Estimates, from a fitted model

# ML-estimated refractive index; ML-estimated heat of formation [eV/atom]; ML-estimated bulk modulus [gigapascals]
tetragonal LaCuS0.81Se0.19O (P4/nmm, tetragonal): 2.61 -2.28 87
La0.92Dy0.08ScO3: 2.13 -3.91 169
Na2ZrCdSi2Cl2O7: 1.69 -2.71 64
BaGe2MoO6: 1.89 -2.25 89
KMoClO3: 1.81 -2.03 23.4
BaVBF10: 1.44 -3.24 21.9
Cs2Cl4O11: 1.54 -0.54 11.7
BrF: 1.87 -0.58 9.6
KAlGeH2O5: 1.59 -2.15 52
KAlBSb2HO9: 1.73 -2.17 92